Wherever a method is named below, the value is a machine-learned estimate of what it would give, not a calculation or measurement. Some random noise has been added.

The pairing energy (isolated neutral defects minus neutral pair, positive if bound) that ML-HSE06 assigns to SiGe, ordered as zinc blende (the real alloy is random) with Sb occupying one Ge site sitting right next to interstitial Pt is 0.2 eV.
When the W(110)/orthorhombic perovskite-type YAlO3(010) junction incorporating 2.7 atoms/nm² of S (remark: this method failed a lab check: a work of adhesion's change between two substrates) is treated with ML-r2SCAN+rVV10, the interfacial work of separation is 2.10 J/m².
The ML-HSE06 data give the neutral-pair binding energy (positive when the pair is more stable than its separate neutral parts) for the nearest-neighbour configuration of one Mn atom in an interstitial position and interstitial Nb in cuprite Cu2O as 2.7 eV.
Checked the ML-HSE06 trapping energy (energy released when the neutral cluster binds one more neutral interstitial) for a vacancy whose nearest neighbours include three Sb in germanium with an interstitial Ti atom attached and got about 1.5 eV.
The predicted segregation energy (minimum dopant energy over interface sites minus its energy within the semiconductor) for interstitial Sc at the interface of amorphous La2O3 on Si(001) (remark: an idealized interface; a learned potential made the glass), using ML-r2SCAN, is -1.3 eV.
This section concerns Cu at an interstitial site at the plane of contact between Ni (fcc) and Si(001) (remark: an idealized interface), whose interface segregation energy (lowest-energy interface site minus semiconductor bulk site) in ML-r2SCAN is -1.9 eV.
Next is an interstitial Pd atom as a nearest neighbour of Ag at an interstitial site in SiC (F-43m), where ML-HSE06 puts the association energy (energy released on pairing, with all species neutral) at 2.65 eV.
When Be occupying one Si site at the plane of contact between Li and SiGe(110) (remark: an idealized interface) is treated with ML-r2SCAN, the interface segregation energy (lowest-energy interface site minus semiconductor bulk site) is -0.7 eV.
